Machine-learning estimates, not calculations

Task: estimate the surrogate r2SCAN+rVV10 result for Cmcm BaCu4S3(011) on P-4m2 Ga2AsP(100) [zincblende (110)].
Answer: work of separation 1.07 J/m²

Q: What does surrogate r2SCAN+rVV10 give for a film of cubic VH₂(111) on cubic Li₂Te(111) (remark: this method failed a lab check: work of separation)?
A: The work of separation is 0.41 J/m².

Task: estimate the surrogate r2SCAN+rVV10 result for Pbam Ru5Si3(110) on Pm-3m KZnF3(110) (remark: this method failed a lab check: work of separation).
Answer: work of separation 0.86 J/m²

Q: What does surrogate r2SCAN+rVV10 give for P42/mnm RuO2(110) on P63/mmc Lu(0001)?
A: The work of separation is 5.84 J/m².

Q: What does surrogate r2SCAN+rVV10 give for a film of cubic Rh(111) on cubic RuSi(100) (remark: this method failed a lab check: work of separation)?
A: The work of separation is 4.49 J/m².

Task: estimate the surrogate r2SCAN+rVV10 result for a film of rhombohedral NaRhO₂(10-14) on cubic PbTe(100).
Answer: work of separation 0.78 J/m²

Task: estimate the surrogate r2SCAN+rVV10 result for a Sr(111)/InTaO₄(010) stack (remark: this method failed a lab check: a work of adhesion's change between two substrates).
Answer: work of separation 2.37 J/m²

Task: estimate the surrogate r2SCAN+rVV10 result for a film of cubic SnF₃(100) on cubic NaBr(110).
Answer: work of separation 0.47 J/m²

Task: estimate the surrogate r2SCAN+rVV10 result for a film of hexagonal TaB₂(10-11) on orthorhombic TiGe₂(001).
Answer: work of separation 2.77 J/m²

Task: estimate the surrogate r2SCAN+rVV10 result for R-3m CuFeO2(01-12) on R-3m NaRhO2(10-14).
Answer: work of separation 2.36 J/m²

Q: What does surrogate r2SCAN+rVV10 give for P4/nmm CuMnAs(001) on P-6m2 WC(11-20)?
A: The work of separation is 3.65 J/m².

Task: estimate the surrogate r2SCAN+rVV10 result for a film of orthorhombic WP₂(010) on orthorhombic IrGe(001).
Answer: work of separation 2.12 J/m²

Task: estimate the surrogate r2SCAN+rVV10 result for a film of hexagonal AuSn(0001) on cubic Ni(110).
Answer: work of separation 3.2 J/m²

Task: estimate the surrogate r2SCAN+rVV10 result for Ce(111) on LiGaO2(010) (β-NaFeO2 structure) (remark: this method failed a lab check: a work of adhesion's change between two substrates).
Answer: work of separation 2.24 J/m²

Task: estimate the surrogate r2SCAN+rVV10 result for a film of orthorhombic LaRhO₃(110) on rhombohedral InF₃(01-12).
Answer: work of separation 1.3 J/m²

Task: estimate the surrogate r2SCAN+rVV10 result for Pm-3m ScPt3(111) on R-3c Fe2O3(01-12) (remark: this method failed a lab check: work of separation).
Answer: work of separation 2.19 J/m²

Q: What does surrogate r2SCAN+rVV10 give for a film of tetragonal Ca₃BN₃(110) on rhombohedral NaNO₃(10-14)?
A: The work of separation is 0.71 J/m².

Task: estimate the surrogate r2SCAN+rVV10 result for a film of cubic SrO(100) on monoclinic AlNbO₄(20-1).
Answer: work of separation 1.24 J/m²

Q: What does surrogate r2SCAN+rVV10 give for Cmcm YGe3(010) on P21/c Ca3WO6(001) (remark: this method failed a lab check: work of separation)?
A: The work of separation is 2.16 J/m².

Task: estimate the surrogate r2SCAN+rVV10 result for a film of hexagonal Zn(0001) on hexagonal Hf(10-11).
Answer: work of separation 2.94 J/m²

Q: What does surrogate r2SCAN+rVV10 give for a Na(110)/Ta-ended ε-TaN-type TaN(0001) stack (remark: this method has passed no lab check, and failed one on pairs that react)?
A: The work of separation is 2.1 J/m².

Q: What does surrogate r2SCAN+rVV10 give for a film of cubic KHgF₃(100) on rhombohedral CrBr₃(0001)?
A: The work of separation is 0.3 J/m².

Task: estimate the surrogate r2SCAN+rVV10 result for P-4m2 InGaP2(100) [zincblende (110)] on I-42m Ag2ZnSnS4(001).
Answer: work of separation 0.59 J/m²

Q: What does surrogate r2SCAN+rVV10 give for a film of cubic SrF₂(111) on tetragonal CuInSe₂(101)?
A: The work of separation is 0.24 J/m².